compound & symmetry & theory & result \\
\hline
(0001)-oriented MgSr$_{2}$P$_{2}$O$_{8}$ surface & R$\bar{3}$m & ML-DFT (r2SCAN) & ionization potential (IP) 4.81 eV \\
WMnLaSrO$_{6}$ & I$\bar{4}$ & ML-r²SCAN+U+rVV10 & enthalpy of formation -2.88 eV/atom \\